MnIn$_2$F$_8$ [#12] was studied in ML-r2SCAN+U (remark: without LO-TO splitting), where its highest-frequency Γ mode without LO–TO splitting equals 564 cm-1. ZnPtSi$_2$ [#11] was studied in ML-r²SCAN (remark: without LO-TO splitting), where its highest-frequency Γ mode without LO–TO splitting equals 420 cm-1.